Compound & Symmetry & Case & Functional & Remark & Result \\
\hline
non-crystalline silicon zirconium oxynitride (Si0.93Zr0.07O0.839N0.774) & - & - & ML-r2SCAN+rVV10 & a learned potential made the glass & density 2.9 g/cm³ \\
ZnP2S6 & No. 15 & Al_Zn defect, in the growth that favours it most & ML-r2SCAN with HSE06 band edges & further charges may be stable & ΔHf (EF = E_VBM + Eg/2) 0.9 eV \\
MoSeS & No. 160 & F_Se defect & ML-r2SCAN+rVV10 with HSE06 band edges & further charges may be stable & transition level ε(+/0) measured from the VBM 0.6 eV \\
Th3AsSb3 & No. 148 & (11-23) face & ML-r2SCAN meta-GGA & - & ionization potential 4.3 eV \\
kesterite Ag2ZnSiSe4 & - & P_Si defect & ML-HSE06 hybrid DFT & further charges may be stable & transition level ε(+/0) measured from the VBM 1.6 eV \\
non-crystalline silicon aluminum oxynitride (Si0.68Al0.32O1.099N0.494) & - & - & ML-r2SCAN with HSE06's shift & a learned potential made the glass; this method failed a lab check & predicted Tauc bandgap Eg 5.5 eV \\
sodium gallium selenide NaGaSe2 & No. 122 & V_Se^0 defect, Se-rich & ML-r2SCAN meta-GGA & - & formation energy E_f 2.8 eV \\
YIr/cadmium sulfide (10-10) Schottky junction & - & - & ML-r2SCAN with HSE06 band edges & this method failed a lab check & electron injection barrier -0.1 eV \\
yttrium monotelluride/α-Ga2O3(0001) Schottky junction & - & - & ML-r2SCAN with HSE06 band edges & this method failed a lab check & electron injection barrier 0.2 eV \\
BiScHfGeSe6 & No. 31 & Se_i defect & ML-r2SCAN with HSE06 band edges & further charges may be stable & transition level ε(+/0) measured from the VBM 0.3 eV \\
OsSn2 & Cmce & (101) surface & ML-r2SCAN+rVV10 & - & vacuum work function 4.5 eV \\
Cs2NaAgTe2 & P-4m2 & - & ML-HSE06+D3 & - & predicted band gap Eg 2.0 eV \\